Estimates from a network trained on simulations for materials that may not exist (not first-principles results)

Crystal	Symmetry	Method	Remark	Result
Sr3Mn2(BO3)3F(100) surface	Pnma	ML-r²SCAN	-	IP 3.92 eV
tetragonal Ta2Ni(110)/tetragonal PbTiO3(100) interface	-	ML-r²SCAN+rVV10 with HSE06 band edges	this method failed a lab check	ΦBn 0.27 eV
fcc Au(100)/LiCoSb(100) [F-43m] interface, coincidence cell 3	-	ML-r²SCAN+rVV10 with HSE06 band edges	this method failed a lab check	ΦBn 0.70 eV
LiEr2Zr2ScRh4	Amm2	ML-PBEsol	-	incompressibility 116 GPa
Zn2P2S6(22-1) surface	P2/m	ML-r²SCAN+rVV10	-	IP 6.20 eV
BiAl0.25Sc0.75O3/SrTiO3 interface, strained to KTaO3 (001)	-	an ML model of a dielectric-dependent hybrid + spin-orbit coupling	this method failed a lab check	hole barrier from BiAl0.25Sc0.75O3 into SrTiO3 0.56 eV
1L-GeSe/Td-MoTe2 interface	-	ML-r²SCAN+rVV10	-	unrelaxed separation energy per unit area 0.34 J m⁻²
LiB3O5	Pna2_1	ML-r²SCAN	-	incompressibility 77 GPa